{"compound": "Be6Zn2W5N14", "space_group": "R3c", "method": "ML-r2SCAN, quasi-harmonic to first order", "mean linear thermal expansion at 300 K by r2SCAN [10⁻⁶/K]": 4.8}